Estimates, from a fitted model

LaB13 is associated with an ML-estimated elastic constant C44 of 247 GPa.